| Crystal | Symmetry | System | Functional | Surface energy [J/m^2] |
|---|---|---|---|---|
| intermetallic Sc5Zr2Ta3Re10(102) surface | I4/mmm | - | ML-DFT-r2SCAN | 2.76 |
| Ga3Bi2Sb (gallium bismuth antimonide) | Cmcm | (190) slab | ML-DFT-PBEsol | 0.43 |